Surrogate-model predictions

Fm-3m TaC (100)/P4/mmm MnAl (001) interface by ML-estimated r2SCAN+rVV10 => work of separation 3.1 J m-2
P-3m1 Ta2C (0001)/Pm-3m HfRu (111) interface by ML-estimated r2SCAN+rVV10 => work of separation 5.1 J m-2
Pm-3m HoMg (100)/I4/mmm TiAl3 (001) interface by ML-estimated r2SCAN+rVV10 => work of separation 2.8 J m-2
Pm-3m LiTl (111)/Fd-3m LiZn (110) interface by ML-estimated r2SCAN+rVV10 => work of separation 1.4 J m-2
Ta(110) on Nb2C(0001) (anti-CdI2 structure) by ML-estimated r2SCAN+rVV10 (remark: this method has passed no lab check, and failed one on pairs that react) => work of separation 5.4 J m-2
P63/mmc Dy (10-10)/Pnma IrGe (101) interface by ML-estimated r2SCAN+rVV10 => work of separation 3.6 J m-2
F-43m YNiSb (110)/F-43m ZnTe (100) interface by ML-estimated r2SCAN+rVV10 => work of separation 1.2 J m-2
P63/mmc Ti2GaC (0001)/Fd-3m YIr2 (111) interface by ML-estimated r2SCAN+rVV10 => work of separation 4.1 J m-2
Fm-3m Rh2P(111) on Pm-3m LiTl(110) by ML-estimated r2SCAN+rVV10 => work of separation 2.1 J m-2
P-43m Cu3TaTe4(110) on F-43m InAs(110) by ML-estimated r2SCAN+rVV10 => work of separation 0.6 J m-2
P4/mmm MnIr (112)/P63/mmc NiSb (10-10) interface by ML-estimated r2SCAN+rVV10 => work of separation 2.9 J m-2
Imm2 Cu2GeTe3 (010)/Pm-3m TiTc (110) interface by ML-estimated r2SCAN+rVV10 => work of separation 2.2 J m-2
Pnma Ni3B (001)/P63/mmc NiSb (10-10) interface by ML-estimated r2SCAN+rVV10 => work of separation 3 J m-2
Pm-3n Nb3Pt (110)/P3121 GeO2 (10-11) interface by ML-estimated r2SCAN+rVV10 (remark: this method failed a lab check: work of separation) => work of separation 3.5 J m-2
Hf-terminated SrHfO3 (010)–RuAl (110) interface by ML-estimated r2SCAN+rVV10 (remark: this method failed a lab check: a work of adhesion's change between two substrates) => work of separation 1.6 J m-2
I4/mmm HfH2(101) on P21/m TaS3(10-1) by ML-estimated r2SCAN+rVV10 => work of separation 1.4 J m-2